Neural-network predictions for real and hypothetical materials (not calculations):

Calculations on lithium replacing thallium (LiTl) in monoclinic TlCrP₂O₇ in P2₁/c, monoclinic with ML-DD-RSH-CAM (remark: further charges may be stable) yield a transition level above valence band (0/-1) of 3.98 eV.
With ML-hybrid DFT (HSE06), we obtain for nitrogen replacing sulfur (NS) in monoclinic Ba₃Sb₂S₇ in C2/c, monoclinic (remark: further charges may be stable) a transition level above valence band (0/-1) of 1.76 eV.
With ML-r2SCAN+rVV10 with HSE06 band edges, we obtain for niobium on the silver site (NbAg) in orthorhombic Ag₃NbSe₂Te₂ in Cmm2, orthorhombic (remark: further charges may be stable) a transition level above valence band (0/-1) of 1.54 eV.
Calculations on K on Ba's site in BaAl2HgTe7 in P-1 with ML-r2SCAN+rVV10 with HSE06 band edges (remark: further charges may be stable) yield a transition level above valence band (0/-1) of 0.10 eV.
With ML-r2SCAN with HSE06 band edges, we obtain for lithium replacing magnesium (Li_Mg) in rhombohedral Mg₃V₂O₈ in R3̄m, rhombohedral (remark: further charges may be stable) a transition level above valence band (0/-1) of 1.04 eV.
With ML-hybrid DFT (HSE06), we obtain for Li on Zn's site in Zn2TeSe in P3m1 (remark: further charges may be stable) a transition level above valence band (0/-1) of 0.05 eV.
Calculations on a missing magnesium atom (VMg) in tetragonal Mg₃ZnCd₂Te₃Se₃ in P4̄m2, tetragonal with ML-r2SCAN+rVV10 with HSE06 band edges (remark: further charges may be stable) yield a transition level above valence band (0/-1) of 0.70 eV.
Calculations on cesium on the aluminum site (CsAl) in monoclinic CsAlP₂Se₃S₄ in C2, monoclinic with ML-r2SCAN with HSE06 band edges (remark: further charges may be stable) yield a transition level above valence band (0/-1) of 1.24 eV.
Calculations on tungsten replacing niobium (WNb) in monoclinic Ca₂LaNbO₆ in Pc, monoclinic with ML-r2SCAN with HSE06 band edges (remark: further charges may be stable) yield a transition level above valence band (0/-1) of 4.49 eV.
With ML-hybrid DFT (HSE06), we obtain for nickel replacing niobium (NiNb) in cubic Ag₃NbS₄ in P4̄3m, cubic (remark: further charges may be stable) a transition level above valence band (0/-1) of 0.72 eV.
Calculations on As on Cd's site in MgCdAs4 in P2221 with ML-hybrid DFT (HSE06) (remark: further charges may be stable) yield a transition level above valence band (0/-1) of 1.12 eV.
With ML-r2SCAN with HSE06 band edges, we obtain for cobalt replacing niobium (CoNb) in orthorhombic LaMg₂NbN₄ in Pmn2₁, orthorhombic (remark: further charges may be stable) a transition level above valence band (0/-1) of 1.57 eV.
With ML-DD-RSH-CAM, we obtain for a missing nitrogen atom (VN) in orthorhombic ZnSiN₂ in Pna2₁, orthorhombic (remark: further charges may be stable) a transition level above valence band (0/-1) of 4.62 eV.
Calculations on manganese replacing aluminum (MnAl) in cubic ordered In₀.₈₇₅Al₀.₁₂₅P in F4̄3m, cubic with ML-DD-RSH-CAM (remark: further charges may be stable) yield a transition level above valence band (0/-1) of 0.30 eV.
With ML-r2SCAN with HSE06 band edges, we obtain for an oxygen self-interstitial (Oᵢ) in rhombohedral TlBiO₃ in R3̄, rhombohedral (remark: further charges may be stable) a transition level above valence band (0/-1) of 1.21 eV.
With ML-hybrid DFT (HSE06), we obtain for a missing hydrogen atom (VH) in rhombohedral K₂NaAlH₆ in R3̄m, rhombohedral (remark: further charges may be stable) a transition level above valence band (0/-1) of 3.70 eV.